BaMn$_4$O$_9$ (P$\bar{6}$c2), Ba vacancy hopping, ion charge: 2, path: the easiest by ML-r²SCAN on a learned potential's paths => activation barrier for hopping 2.18 eV
CdO (Fm-3m), Cd migration by the interstitial mechanism, charge: 2, path: the easiest by ML-r²SCAN on a learned potential's paths => activation barrier for hopping 0.02 eV
SrB$_2$O$_4$ (R$\bar{3}$c), Sr vacancy hopping, ion charge: 2, path: the easiest by ML-HSE06 on a learned potential's paths => activation barrier for hopping 1.60 eV
LuAl$_3$O$_6$ (P4/nmm), Lu vacancy hopping, ion charge: 2, path: the easiest by ML-r²SCAN on a learned potential's paths => activation barrier for hopping 3.04 eV
Ba3LaMn2W2O12 (P1), Ba migration by the vacancy mechanism, charge: 2, path: the easiest by ML-r²SCAN+U on a learned potential's paths => activation barrier for hopping 2.69 eV
CaThTl$_2$Se$_2$S$_2$ (P2$_1$/c), diffusion of interstitial Ca, ion charge: 1, path: the easiest by ML-r²SCAN+rVV10 on a learned potential's paths => activation barrier for hopping 0.85 eV
BaMg$_2$Pt$_9$ (R$\bar{3}$m), diffusion of interstitial Pt, path: the easiest by ML-r²SCAN on a learned potential's paths => activation barrier for hopping 1.24 eV
CuPt$_3$ (Pm$\bar{3}$m), Pt vacancy hopping, path: the easiest by ML-r²SCAN on a learned potential's paths => activation barrier for hopping 1.41 eV
RaO (Fm-3m), Ra migration by the vacancy mechanism, charge: 2, path: the easiest by ML-r²SCAN on a learned potential's paths => activation barrier for hopping 1.25 eV
Y$_4$Si$_8$OsRu$_3$ (P4/mmm), Si vacancy hopping, path: the easiest by ML-r²SCAN on a learned potential's paths => activation barrier for hopping 1.26 eV
Mg$_5$(PO$_4$)$_3$Cl (P6$_3$/m), diffusion of interstitial Cl, ion charge: -1, path: the easiest by ML-HSE06 on a learned potential's paths => activation barrier for hopping 0.33 eV
ZnSiO$_3$ (P6$_3$/mmc), Zn vacancy hopping, ion charge: 3, path: the easiest by ML-r²SCAN on a learned potential's paths => activation barrier for hopping 0.81 eV
B1 MgTe, Te vacancy hopping, ion charge: -2, path: the easiest by ML-r²SCAN+U on a learned potential's paths => activation barrier for hopping 1.48 eV
Fe$_3$GaN (Pm$\bar{3}$m), diffusion of interstitial N, path: the easiest by ML-r²SCAN on a learned potential's paths => activation barrier for hopping 1.26 eV
Ra3Y2Sc2O9 (P-4), Ra migration by the vacancy mechanism, charge: 2, path: the easiest by ML-r²SCAN on a learned potential's paths => activation barrier for hopping 2.15 eV
InS (Pnnm), diffusion of interstitial S, path: the easiest by ML-HSE06 on a learned potential's paths => activation barrier for hopping 1.00 eV
Ca$_6$Tl$_2$S (Fm$\bar{3}$m), S vacancy hopping, path: the easiest by ML-r²SCAN on a learned potential's paths => activation barrier for hopping 2.77 eV
Si (Cmcm), Si vacancy hopping, path: the easiest by ML-r²SCAN on a learned potential's paths => activation barrier for hopping 0.26 eV
Y2Ge2O7 (Cmmm), Y migration by the interstitial mechanism, charge: 3, path: the easiest by ML-HSE06 on a learned potential's paths => activation barrier for hopping 1.75 eV
Y$_2$O$_3$ (R$\bar{3}$c), Y vacancy hopping, ion charge: 3, path: the easiest by ML-HSE06 on a learned potential's paths => activation barrier for hopping 2.36 eV
Hf$_6$Zn$_{12}$RePd$_7$ (P222), Pd vacancy hopping, path: the easiest by ML-r²SCAN on a learned potential's paths => activation barrier for hopping 1.60 eV
BiRhTeO$_6$ (P$\bar{3}$1c), Rh vacancy hopping, ion charge: 3, path: the easiest by ML-r²SCAN on a learned potential's paths => activation barrier for hopping 3.02 eV
LaCu6Ag6 (Immm), Ag migration by the interstitial mechanism, path: the easiest by ML-r²SCAN on a learned potential's paths => activation barrier for hopping 0.14 eV
AuS (P6$_3$/mmc), diffusion of interstitial Au, path: the easiest by ML-r²SCAN on a learned potential's paths => activation barrier for hopping 0.39 eV
Ho2V12Co (I41/amd), V migration by the vacancy mechanism, path: the easiest by ML-r²SCAN on a learned potential's paths => activation barrier for hopping 0.58 eV
Cu4CdZnSn2S8 (P-42m), Cu migration by the vacancy mechanism, charge: 1, path: the easiest by ML-HSE06 on a learned potential's paths => activation barrier for hopping 1.10 eV
ZrRuGa (P$\bar{6}$2m), Zr vacancy hopping, path: the easiest by ML-r²SCAN on a learned potential's paths => activation barrier for hopping 2.35 eV
Ruddlesden-Popper Ba$_2$ZrS$_4$, Ba vacancy hopping, ion charge: 2, path: the easiest by ML-r²SCAN+rVV10 on a learned potential's paths => activation barrier for hopping 0.92 eV
CsB2As2P2HO12 (P21/c), B migration by the vacancy mechanism, charge: 2, path: the easiest by ML-r²SCAN on a learned potential's paths => activation barrier for hopping 1.90 eV
ZnBeS2 (Pmc21), S migration by the interstitial mechanism, path: the easiest by ML-r²SCAN on a learned potential's paths => activation barrier for hopping 0.42 eV
Nb$_4$SiRuAu$_2$ (I$\bar{4}$2m), Nb vacancy hopping, path: the easiest by ML-r²SCAN on a learned potential's paths => activation barrier for hopping 1.38 eV
InN (P6$_3$mc), N vacancy hopping, ion charge: -3, path: the easiest by ML-r²SCAN on a learned potential's paths => activation barrier for hopping 1.96 eV